OsSb2(110)/SnS(100) interface by ML-r²SCAN+rVV10 with HSE06 band edges => VBO (OsSb2 − SnS) -0.26 eV
PbS(100)/La2Hf2O7(110) interface by ML-r²SCAN+rVV10 with HSE06 band edges => VBO (PbS − La2Hf2O7) 2.66 eV